ML estimates for real and hypothetical materials:

NiF2 (space group R-3m), (10-110) surface, from the bulk band edges | ML-HSE06 | IP: 9.25 eV
BiOCl (space group P21/c), (001) surface, from the bulk band edges | ML-r2SCAN | IP: 7.55 eV